Properties predicted by machine learning for real and hypothetical materials (not calculations)

[ML-DFT-r2SCAN] ReSi3P3 (Pm), T = 300 K: k_L (no isotope scattering) = 34 W/(m K)
[ML-DFT-r2SCAN] N (Fd-3m), at 300 K: k_L (no isotope scattering) = 34 W/(m K)
[ML-DFT-r2SCAN] Li3BO3 (P21/c), at 300 K: k_L (no isotope scattering) = 7.0 W/(m K)
[ML-DFT-r2SCAN] Rb10Cd25As12P8 (Cmcm), temperature: 300: mean κ_lat at 300 K with no phonon–isotope scattering (r2SCAN phonon BTE) = 0.64 W/(m K)